ML estimates (not calculations):

When a-Ge32Si4S64 (at.%) is calculated with ML-hybrid DFT (HSE06) (remark: a learned potential made the glass), the predicted E_gap (excl. tail states) is 2.90 eV.